crystal & method & remark & work of separation per unit area [J/m^2] \\
\hline
Pm-3m SrTiO3(110) on P63mc PbI2(0001) [4H polytype] & ML-r2SCAN+rVV10 & this method failed a lab check & 0.26 \\
tetragonal CuBS2(110) with an orthorhombic Pd3S(001) overlayer & ML-r2SCAN+rVV10 & this method failed a lab check & 1.16 \\